Approximate values: calculated results with some random noise added.

Question: For the chlorine-titanium pair (ClC–TiSi) in 4H-SiC (P63mc), what is the binding energy (positive = bound) for neutral pair from neutral constituents in approximate HSE06? Answer: 0.92 eV.
What does approximate HSE06 give for the binding energy (positive = bound) for neutral pair from neutral constituents of the aluminum-nickel pair (Al_Si–Ni_i) in Si? 1.16 eV.
Next is P on Se's site next to a vacancy of Se in 2H-WSe2 (P63/mmc), where approximate HSE06 puts the binding energy (positive = bound) for neutral pair from neutral constituents at 0.40 eV.
Evaluating the binding energy (positive = bound) for neutral pair from neutral constituents for the fluorine-fluorine pair (F_O–F_i) in monoclinic InGaZnO4 (P2/m, an ordered alloy) (remark: F_i can rearrange into a lower defect) with approximate HSE06 gives 2.97 eV.
The binding energy (positive = bound) for neutral pair from neutral constituents obtained with approximate HSE06 for the aluminum-fluorine pair (Al_Si–F_i) in Si is 2.06 eV.
According to approximate HSE06, the binding energy (positive = bound) for neutral pair from neutral constituents for the yttrium-oxygen pair (Y_La–O_i) in A-La2O3 equals about 0.95 eV.
We report the approximate HSE06 binding energy (positive = bound) for neutral pair from neutral constituents for the zinc-vacancy pair (ZnGa–VO) in monoclinic InGaZnO4 (P2/m, an ordered alloy) as about 2.4 eV.
In approximate HSE06, the binding energy (positive = bound) for neutral pair from neutral constituents associated with the phosphorus-tin pair (PSi–SnSi) in alpha-quartz SiO2 is 1.77 eV.
For the binding energy (positive = bound) for neutral pair from neutral constituents of Al on Zn's site next to Cl on Te's site in ZnTe (F-43m) (remark: the host may rearrange around Al_Zn–Cl_Te(0); Al_Zn–Cl_Te can rearrange into a lower defect), approximate HSE06 yields 1.61 eV.
The short answer is that the approximate HSE06 binding energy (positive = bound) for neutral pair from neutral constituents for the aluminum-carbon pair (AlIn–CO) in bixbyite In2O3 is about 0.2 eV.
If approximate HSE06 is used for the arsenic-carbon pair (AsSi–CSi) in zinc-blende SiGe (an ordered alloy) (remark: C_Si(0) can rearrange into a lower defect), the resulting binding energy (positive = bound) for neutral pair from neutral constituents is about -0.07 eV.
If you need the binding energy (positive = bound) for neutral pair from neutral constituents for the zirconium-zirconium pair (ZrY–ZrY) in bixbyite Y2O3, approximate HSE06 gives 0.96 eV.
When Hf on In's site next to Si on Ga's site in InGaZnO4 (P2/m, an ordered alloy) is treated with approximate HSE06, the binding energy (positive = bound) for neutral pair from neutral constituents is about 0.10 eV.
Question: For the gallium-tellurium pair (GaSi–TeSi) in Si, what is the binding energy (positive = bound) for neutral pair from neutral constituents in approximate HSE06? Answer: 2.08 eV.
Here the binding energy (positive = bound) for neutral pair from neutral constituents for the yttrium-vacancy pair (YHf–VO) in hafnon (HfSiO4) is given by approximate HSE06 as 3.20 eV.
Here the binding energy (positive = bound) for neutral pair from neutral constituents for the aluminum-vacancy pair (AlTi–VO) in tetragonal SrTiO3 (I4/mcm) (remark: sensitive to the host's soft mode; the perfect host can distort, which the reference lacks) is given by approximate HSE06 as 2.64 eV.
